# Learned estimates of DFT results for real and hypothetical materials

Ba7CuFe8As16O44 [Amm2] by ML-r2SCAN+U, with HSE06's ε∞ -> static dielectric constant 12.2
Dy2O2Se [I4/mmm] by ML-r²SCAN -> static dielectric constant 20.9
Cs2Ag3GaTe4 [Ibam] by ML-r2SCAN+rVV10 -> static dielectric constant 10.9
BaMgSn2Se6 [C2/m] by ML-r²SCAN -> static dielectric constant 14.8
Cu2Sr7O9 [P-1] by ML-r2SCAN and HSE06 -> static dielectric constant 13.7
Ag2Ca2(SeO3)3 [R3] by ML-r²SCAN -> static dielectric constant 9.1
K2NiF6 (potassium hexafluoronickelate) [R-3m] by ML-r²SCAN -> static dielectric constant 5.49
Tl2Ga3Sn2F19 [R3m] by ML-r²SCAN -> static dielectric constant 11.4
CaLa2Pb3I9Cl5 [Pm] by ML-r2SCAN and r2SCAN+rVV10 -> static dielectric constant 13.5
BiPO4 (bismuth(III) phosphate) [Cmcm] by ML-r²SCAN -> static dielectric constant 31.4
SrSbF7 [P-1] by ML-r²SCAN -> static dielectric constant 7.1
Y2S3 (yttrium sesquisulfide) [R-3] by ML-r²SCAN -> static dielectric constant 13.3